{"formula": "LaCu2 on top of zinc oxide (0001)", "xc": "ML-r²SCAN with HSE06 band edges", "remark": "this method failed a lab check", "barrier height Φ_Bn [eV]": -0.52}
{"formula": "Ta2Co on 6H-SiC(0001)", "xc": "ML-r²SCAN with HSE06 band edges", "remark": "this method failed a lab check", "barrier height Φ_Bn [eV]": 0.93}
{"formula": "Sc5Si3 on Si(111), with segregated Ga", "xc": "ML-r²SCAN with HSE06 band edges", "remark": "this method failed a lab check", "barrier height Φ_Bn [eV]": 0.28}
{"formula": "ScAu on top of α-Ga2O3(11-20)", "xc": "ML-r²SCAN with HSE06 band edges", "remark": "this method failed a lab check", "barrier height Φ_Bn [eV]": 0.38}
{"formula": "pentatitanium trisilicide on top of gallium nitride (000-1)", "xc": "ML-r²SCAN with HSE06 band edges", "remark": "this method failed a lab check", "barrier height Φ_Bn [eV]": 0.80}
{"formula": "Ti3Pt5 on AlAs(001)", "xc": "ML-r²SCAN with HSE06 band edges", "remark": "this method failed a lab check", "barrier height Φ_Bn [eV]": 0.89}
{"formula": "HfGa3 on top of AlGaSb2(110)", "xc": "ML-r²SCAN with HSE06 band edges", "remark": "this method failed a lab check", "barrier height Φ_Bn [eV]": 0.45}
{"formula": "triiron silicide on top of zinc oxide (10-10)", "xc": "ML-r²SCAN with HSE06 band edges", "remark": "this method failed a lab check", "barrier height Φ_Bn [eV]": -0.12}
{"formula": "Pd3B on top of InAlAs2(001)", "xc": "ML-r²SCAN with HSE06 band edges", "remark": "this method failed a lab check", "barrier height Φ_Bn [eV]": 0.67}
{"formula": "ScPd2Ga on top of 3C-SiC(100)", "xc": "ML-r²SCAN with HSE06 band edges", "remark": "this method failed a lab check", "barrier height Φ_Bn [eV]": 0.53}
{"formula": "Pd2B on top of InGaAs2(001)", "xc": "ML-r²SCAN with HSE06 band edges", "remark": "this method failed a lab check", "barrier height Φ_Bn [eV]": 0.02}
{"formula": "VPt on top of zinc telluride (001)", "xc": "ML-r²SCAN with HSE06 band edges", "remark": "this method failed a lab check", "barrier height Φ_Bn [eV]": 1.45}
{"formula": "FeCo2Ga on GaN(000-1)", "xc": "ML-r²SCAN with HSE06 band edges", "remark": "this method failed a lab check", "barrier height Φ_Bn [eV]": 1.15}
{"formula": "titanium silicon carbide on top of InAlAs2(110)", "xc": "ML-r²SCAN with HSE06 band edges", "remark": "this method failed a lab check", "barrier height Φ_Bn [eV]": 0.35}
{"formula": "LaCu2 on top of InGaP2(110)", "xc": "ML-r²SCAN with HSE06 band edges", "remark": "this method failed a lab check", "barrier height Φ_Bn [eV]": 0.73}
{"formula": "TiCu2Al on top of diamond(110)", "xc": "ML-r²SCAN with HSE06 band edges", "remark": "this method failed a lab check", "barrier height Φ_Bn [eV]": 4.38}
{"formula": "NbSn2 on top of silicon(100), with Ag segregated at the interface", "xc": "ML-r²SCAN with HSE06 band edges", "remark": "this method failed a lab check", "barrier height Φ_Bn [eV]": 0.51}
{"formula": "Mg2Cu on top of gallium nitride (10-10)", "xc": "ML-r²SCAN with HSE06 band edges", "remark": "this method failed a lab check", "barrier height Φ_Bn [eV]": 1.31}
{"formula": "MgRh on top of 6H-SiC(0001)", "xc": "ML-r²SCAN with HSE06 band edges", "remark": "this method failed a lab check", "barrier height Φ_Bn [eV]": 1.20}
{"formula": "nickel diantimonide on top of SiGe(100)", "xc": "ML-r²SCAN with HSE06 band edges", "remark": "this method failed a lab check", "barrier height Φ_Bn [eV]": 0.79}
{"formula": "palladium monogermanide on top of 4H-SiC(0001)", "xc": "ML-r²SCAN with HSE06 band edges", "remark": "this method failed a lab check", "barrier height Φ_Bn [eV]": 1.60}
{"formula": "Zr5Si3 on top of β-Ga2O3(001)", "xc": "ML-r²SCAN with HSE06 band edges", "remark": "this method failed a lab check", "barrier height Φ_Bn [eV]": -0.04}
{"formula": "dititanium nitride on top of aluminum antimonide (110)", "xc": "ML-r²SCAN with HSE06 band edges", "remark": "this method failed a lab check", "barrier height Φ_Bn [eV]": 0.94}
{"formula": "Zr2Pd on top of α-Ga2O3(11-20)", "xc": "ML-r²SCAN with HSE06 band edges", "remark": "this method failed a lab check", "barrier height Φ_Bn [eV]": 0.23}